# Predictions of a model fitted to DFT for materials that may not exist (not first-principles results)

Within ML-r2SCAN with HSE06's shift, melt-quenched amorphous 48.1Bi2O3–37GeO2–14.8WO3 (mol%) (remark: a learned potential made the glass; this method failed a lab check) is found to have an estimated Tauc band gap of 3.61 eV.

The Nb_W defect in silver pyrotungstate [P-1] was studied in ML-r2SCAN with HSE06 band edges (remark: further charges may be stable), where its ε(0/1−) − Ev equals 0.64 eV.

Within ML-r2SCAN+rVV10, bilayer IrTcCl4 (remark: this method failed a lab check) is found to have an interfacial work of separation of 0.246 J/m².

the rhombohedral InSe(0001)/MgF2(100) heterojunction, lattice match 3 was studied in ML-r2SCAN+rVV10 with HSE06 band edges, where its valence band offset Ev(InSe) − Ev(MgF2) equals 5.73 eV.